ML-hybrid DFT (HSE06) gives LiTiO(VO$_{4}$) [Pnma, orthorhombic] a predicted band gap of 4.13 eV.
ML-hybrid DFT (HSE06) gives V$_{2}$(PO$_{4}$)$_{3}$ [P$\bar{1}$, triclinic] a predicted band gap of 1.79 eV.
ML-hybrid DFT (HSE06) gives Al$_{2}$AsP [P$\bar{4}$m2, tetragonal] a predicted band gap of 1.94 eV.
ML-HSE06 with spin-orbit coupling gives P4Te3S3 [R3m] a predicted band gap of 0.41 eV.
ML-hybrid DFT (HSE06) gives KIn(SeO$_{4}$)$_{2}$ [R$\bar{3}$, rhombohedral] a predicted band gap of 4.97 eV.
ML-hybrid DFT (HSE06) predicts that ZnCaAu$_{4}$O$_{8}$ [I$\bar{4}$, tetragonal] has a predicted band gap of 3.01 eV.
ML-hybrid DFT (HSE06) gives NiAsO4 [I41md] a predicted band gap of 0.94 eV.
ML-hybrid DFT (HSE06) gives CsSnGeSiP3 [C2/m] a predicted band gap of 1.88 eV.
ML-hybrid DFT (HSE06) predicts that BaMn(PO$_{4}$)$_{2}$ [C2/m, monoclinic] has a predicted band gap of 3.44 eV.
ML-hybrid DFT (HSE06) gives Rb$_{2}$ZrAs$_{2}$Se$_{6}$ [P$\bar{3}$, trigonal] a predicted band gap of 1.98 eV.
ML-hybrid DFT (HSE06) predicts that ZnBi [I4/mmm, tetragonal] has a predicted band gap of 0.00 eV.
ML-GW (G0W0 from r²SCAN) predicts that K4OsO4 [I4/m] has a predicted band gap of 2.94 eV.
ML-hybrid DFT (HSE06) gives Mn$_{2}$Zr [C2/m, monoclinic] a predicted band gap of 0.00 eV.
ML-hybrid DFT (HSE06) gives Rb2FrAlH6 [Imm2] a predicted band gap of 3.55 eV.
ML-hybrid DFT (HSE06) predicts that K2Zr(BrO3)6 [R-3] has a predicted band gap of 5.35 eV.
ML-hybrid DFT (HSE06) gives Ag2TeO2 [P21/m] a predicted band gap of 0.70 eV.
ML-hybrid DFT (HSE06) gives Na2HCl3 [C2/c] a predicted band gap of 6.80 eV.
ML-hybrid DFT (HSE06) predicts that Ti4CoBe3 [R-3m] has a predicted band gap of 0.00 eV.
ML-G0W0 with spin-orbit coupling predicts that K$_{3}$TlLa$_{2}$O$_{6}$ [C2/m, monoclinic] has a predicted band gap of 3.64 eV.
ML-hybrid DFT (HSE06) predicts that C$_{44}$H$_{22}$F$_{4}$N$_{4}$ [P$\bar{1}$, triclinic] has a predicted band gap of 1.12 eV.
ML-hybrid DFT (HSE06) predicts that Ba3U2As2O5 [I4/mmm] has a predicted band gap of 1.23 eV.
ML-GW (G0W0 from r²SCAN) gives Sr$_{3}$Mg$_{7}$Sc$_{6}$CdO$_{20}$ [Cm, monoclinic] a predicted band gap of 5.78 eV.
ML-hybrid DFT (HSE06) gives pyrochlore In$_{2}$Ru$_{2}$O$_{7}$ a predicted band gap of 1.29 eV.
an ML model of an optimally tuned hybrid with spin-orbit coupling predicts that Ag$_{2}$NbAlTe$_{4}$ [P2$_{1}$, monoclinic] has a predicted band gap of 0.89 eV.